Learned estimates of DFT results for possibly hypothetical materials (not first-principles results):

C6N2F4 (010) surface in P2_1/c by ML-r²SCAN+rVV10 => γ_surf 0.14 J/m2